Machine-learning estimates, not calculations

{"formula": "Mg(0001) on NaCl(001) (rock salt structure)", "xc": "ML-predicted r2SCAN+rVV10", "remark": "this method failed a lab check: a work of adhesion's change between two substrates", "ideal work of separation [J m⁻²]": 0.2}
{"formula": "Ir4Si5(001) deposited on erbium(0001)", "xc": "ML-predicted r2SCAN+rVV10", "ideal work of separation [J m⁻²]": 4.16}
{"formula": "Y5Si3(10-10) deposited on nickel monoaluminide (110)", "xc": "ML-predicted r2SCAN+rVV10", "ideal work of separation [J m⁻²]": 2.74}
{"formula": "molybdenum digermanide (001) deposited on rhombohedral indium monoselenide (0001)", "xc": "ML-predicted r2SCAN+rVV10", "remark": "this method failed a lab check: work of separation", "ideal work of separation [J m⁻²]": 0.69}